Estimates from a network trained on simulations for real and hypothetical materials (not simulated directly).

Pd6Ag2P (space group Fm-3m, #225) by ML-r²SCAN -> 400–700 nm absorption cross section per volume of a sphere in water in the small-particle limit 21 μm²/μm³
Zr4SiC2Ge (space group P-6m2, #187) by ML-r²SCAN -> 400–700 nm absorption cross section per volume of a sphere in water in the small-particle limit 15 μm²/μm³